ML-HSE06 + SOC gives the In0.5Ga0.5As0.5P0.5–GaAs heterointerface on GaAs(001) (remark: this method failed a lab check) a VBM of the first layer relative to the second layer of -0.1 eV.
ML-DFT-r2SCAN predicts that Sr5DyZn6 in #65 has an elastic shear modulus of 21 GPa.
ML-DFT-r2SCAN gives a neutral Au monovacancy (VAu) in Au3Pt2 in #2 (Au-rich limit) an E_form of 0.6 eV.
ML-HSE06 + SOC predicts that the Si–GaAs heterointerface on Si0.5Ge0.5(001) (remark: this method failed a lab check) has a VBM of the first layer relative to the second layer of -0.3 eV.
ML-DFT-r2SCAN gives MgZnTe2 in #115 a bulk elastic modulus of 43 GPa.
ML-DFT-r2SCAN predicts that Zr2Ni on β-Ga2O3(010) has a specific interfacial energy of -2.8 J m-2.
ML-r²SCAN+rVV10 gives bilayer LaOI (remark: this method failed a lab check) an ideal work of separation of 0.26 J m-2.
ML-HSE06 + SOC predicts that the ZnxCd1−xTe (x = 0.1875)–HgxCd1−xTe (x = 0.6875) heterointerface on CdS(110) (remark: this method failed a lab check) has a VBM of the first layer relative to the second layer of -0.4 eV.
ML-DFT-HSE06 predicts that a S-on-Zn antisite (SZn) in Sr3Zn2PbSe5S in #59 (remark: further charges may be stable) has a (0/-1) thermodynamic transition level above the valence band edge of 1.0 eV.
ML-r²SCAN+rVV10 with HSE06 band edges gives Ba(110) on Al2SiO5(001) (andalusite structure) an electron barrier height of 1.9 eV.
ML-r²SCAN+rVV10 predicts that a film of Pb(001) on Hf-terminated HfB2(0001) (aluminium diboride structure) (remark: this method failed a lab check) has a work of separation W_sep of 2.5 J m-2.
ML-r²SCAN with HSE06 band edges predicts that the H interstitial (H_i) in BaIn2O4 in #11 (under the most favorable growth conditions for the defect) (remark: further charges may be stable) has a defect formation energy E^f for a mid-gap Fermi level of 0.2 eV.
ML-r²SCAN+rVV10 predicts that Pd3Sb4 in #227 has a bulk elastic modulus of 107 GPa.
ML-DFT-HSE06 gives amorphous Sr-Si-O-N (cation ratio Sr:Si = 59:41, N/(N+O) = 0.17) (remark: a learned potential made the glass) an estimated band gap (tail states included) of 3.8 eV.
ML-r²SCAN with hybrid band edges predicts that Ge7Sn covered by a-HfO2 (remark: a learned potential made the glass; this method failed a lab check) has a CBM of the insulator relative to the semiconductor of 3.1 eV.
ML-r²SCAN+rVV10 gives Gd2TeS2 in #164 an electron effective mass m* of 1.0 m_e.